Estimated by a model fitted to DFT

| Formula | Space group | Case | Theory | Result |
|---|---|---|---|---|
| sinoite (Si2N2O) | - | B on Si's site next to interstitial Co | ML-HSE06 | binding energy, neutral complex from neutral partners 5.16 eV |
| wurtzite ZnO | P63mc | first-neighbour pair formed by the N_i defect and a single Nb atom replacing Zn | ML-HSE06 | binding energy (positive if they attract) (Nb_Zn(+2) + N_i(0) → Nb_Zn–N_i(+2)) 1.91 eV |
| theta-Al2O3 | - | Sc on Al's site next to Zr on Al's site | estimated HSE06 | binding energy for Sc_Al(0) + Zr_Al(-1) → Sc_Al–Zr_Al(-1) 0.55 eV |
| β-Ga2O3 | C2/m | nearest-neighbor pair of Sr substituting for Ga and Ge at a Ga site | surrogate HSE06 | reaction energy gain for Ge_Ga(+1) + Sr_Ga(-1) → Ge_Ga–Sr_Ga(0) 0.48 eV |
| CuAu-type InGaAs2 | - | O on As's site next to a vacancy of In, an ordered alloy | ML-predicted HSE06 | Fermi-level-dependent binding energy at the valence band's top 1.14 eV |
| wurtzite AlN | - | oxygen atom occupying a nitrogen site beside a Mn_Al substitution | surrogate HSE06 | neutral binding energy 4.12 eV |
| 2H-MoS2 | P63/mmc | substitutional Br on the S site directly beside O occupying one S site | surrogate HSE06 | binding energy (positive if they attract) (Br_S(+1) + O_S(0) → Br_S–O_S(+1)) 0.1 eV |
| HfZrO4 | Pc | nearest-neighbour configuration of one Na atom in place of a host Zr atom and one Li atom in place of a host Hf atom, an ordered alloy | ML-estimated HSE06 | binding energy of the +1 complex 1.52 eV |
| cubic Y2O3 | Ia-3 | Ge on Y's site next to Zn on Y's site | ML-estimated HSE06 | binding energy of the pair in charge state -2 0.18 eV |
| quartz (SiO2) | P3221 | Al_Si-Zn_Si complex | ML-predicted HSE06 | Fermi-level-dependent binding energy at the valence band's top 0.96 eV |
| zinc-blende InP | F-43m | F_P substitution paired with a K interstitial | ML-predicted HSE06 | fixed-charge binding energy for F_P(+2) + K_i(+1) → F_P–K_i(+3) -0.38 eV |
| hexagonal La2O3 | - | Si_La-Ni_i complex | ML-HSE06 | binding energy of the -2 complex 1.21 eV |